Estimates, from a fitted model

For each compound: ML-estimated CTE [10⁻⁶/K]; ML-estimated Debye temperature Θ_D [K]; ML-estimated ΔH_f [eV/atom]
Ti0.39Sc0.61O1.9259: 8, 650, -3.5
Nd$_3$CeO$_6$: 11, 360, -3.7
RbLiGdTaO$_5$ (space group P4/nmm): 14, 360, -3.1
Lu3Ta3GeO14: 6.6, 410, -3.3
Ti$_{0.8}$Nb$_{0.2}$: 9, 250, -0.02
SrCrTe$_4$: 16, 170, -0.73
Pr$_2$Tm$_{12}$S$_{21}$: 11, 280, -2.3
RbZr$_2$EuO$_6$: 7.5, 450, -3.5